Compound, Symmetry, Theory, Shear modulus μ [GPa]
Ca3ZnSc3, C2/m, ML-r2SCAN meta-GGA, 17.4
GeO₈Ti₃, C222, ML-r2SCAN meta-GGA, 70
CoErIn₅, P4/mmm, ML-r2SCAN meta-GGA, 40.6
Cu₆In, P4/mmm, ML-r2SCAN meta-GGA, 38.6
AsHf₄Si, P4/mcc, ML-r2SCAN meta-GGA, 105
BH₃Y, Pm-3m, ML-r2SCAN meta-GGA, 59
Al₂₀As₉Bi₅Li₆, C2, ML-r2SCAN meta-GGA, 34.6
Hf₂OSe, Pmn2₁, ML-r²SCAN+rVV10, 101
Fe2NiGa8, P4/mmm, ML-r2SCAN meta-GGA, 52
sulfur(VI) oxide, C2/c, ML-r2SCAN meta-GGA, 6.4
BeO₅TaY, C2/c, ML-r2SCAN meta-GGA, 76
ClH4AlCdO4, Pna21, ML-r2SCAN meta-GGA, 17.5